Estimates, from a fitted model

For each compound: ML-estimated elastic constant C44 [GPa]; ML-estimated Debye temperature Θ_D [K]
Dy4TiS8: 41.3, 300
K0.2Na0.8Cl: 11.0, 290
CsMgF3: 23.4, 320
CrCoPd: 112, 390
NaHg3: 13.3, 110
LaGe3: 42.0, 290
cubic CuPd3 (Pm-3m, No. 221): 86, 290
DyGe4Y2: 47.4, 310
trigonal SrH2O2 (P-3m1, No. 164): 11.8, 340
TmNi2B2N: 73, 420
YCo2B2C: 60, 530
KIn9Fe2: 31.7, 200
SnN3: 48.2, 400
cubic Co0.9Mn0.1 (Im-3m, No. 229): 132, 440
rhombohedral SmIrF6 (R-3m, No. 166): 30.8, 240
CsBaBr3: 7.0, 140
CsPd: 6.3, 110
CAu3: 21.4, 160
RhCrNi: 140, 440
NbVRu: 88, 410
K3PdF5: 15.7, 280
InAg4SbS5: 12.3, 170
DyTi6Pt6: 50, 270
Pr3Co3SiO11: 68, 450
TaTiV: 39.1, 240
Ni54As23Co23: 74, 330
Co0.9772W0.0228: 100, 440
Nb3Si2: 123, 520
Pb0.85Sn0.15: 16.3, 110
NiSn3: 31.7, 250
SmV2LaO8: 40.4, 380
Ti3Ge: 59, 380